Surrogate-model predictions for materials that may not exist (not calculations).

ML-r2SCAN+rVV10 run on Rb2F(0001) slab (P-3m1) finished: surface energy = 0.15 J/m^2
ML-r2SCAN+U+rVV10 run on Cu2NiO4(0 0 1) slab (I41/a) finished: surface energy = 1.49 J/m^2
ML-r2SCAN+U+rVV10 run on NaCe3Ag2As4P2O21(1 -1 0) slab (P-1) finished: surface energy = 0.71 J/m^2
ML-r2SCAN run on Zr3ScCo18Au2(0 1 1) slab (Pm) finished: surface energy = 2.09 J/m^2